Similarly, the ML-estimated lattice parameter a of the barium manganese nickel sulfide Ba2MnNiS4 (space group P4/nmm) is 5.224 Å.
Take the ML-estimated lattice constant of Y2GeBr2 (R-3m) to be 4.108 Å.